Estimates, from a fitted model

# ML-estimated band gap [electronvolts]; ML-estimated highest zone-center phonon frequency [cm⁻¹]; ML-estimated shear modulus [GPa]; ML-estimated formation enthalpy [eV atom⁻¹]; ML-estimated polycrystalline bulk modulus [GPa]
YV<sub>5</sub>Bi<sub>2</sub>Sc<sub>2</sub>O<sub>20</sub>: 2.6, 914, 41.0, -2.6, 120
Sc3Tc2Sb6S12Cl11: 1.5, 399, 16.3, -1.1, 28
Zn0.93Mn0.07O: 3.3, 574, 43.5, -1.8, 140
Sb<sub>2</sub>S<sub>2.68</sub>Se<sub>0.32</sub>: 1.5, 323, 16.4, -0.28, 29
Tm(InS<sub>2</sub>)<sub>3</sub>: 1.3, 345, 27.9, -1.1, 72
Ba<sub>0.8</sub>Zn<sub>0.2</sub>S: 3.3, 283, 24.8, -2.1, 48
LaTbSc2S6: 1.9, 368, 37.5, -2.3, 80
YbTaSeO5: 3.1, 883, 43.6, -2.7, 90